Predictions of a model fitted to DFT for known or invented materials (not calculations):

When amorphous S79Mg21 oxynitride with 37% N is calculated with ML-r²SCAN+rVV10 (remark: a learned potential made the glass), the Young's modulus (Y) is 69 GPa.
When glassy Hf$_{24.6}$Ga$_{11.1}$Zr$_{2.7}$O$_{42.5}$N$_{19.1}$ is calculated with ML-r²SCAN+rVV10 (remark: a learned potential made the glass), the Young's modulus (Y) is 148 GPa.
We ran ML-r²SCAN+rVV10 on glassy Hf-Y-La-Al-O (cation ratio Hf:Y:La:Al = 50:22:18:10) (remark: a learned potential made the glass) and found that its Young's modulus (Y) is 122 GPa.
When melt-quenched amorphous iron-calcium-gallium-boron (52 at.% Fe, 11 at.% Ca, 9 at.% Ga and 28 at.% B) is calculated with ML-DFT-r2SCAN (remark: a learned potential made the glass; the modulus is about 15% above a fully relaxed glass's), the Young's modulus (Y) is 119 GPa.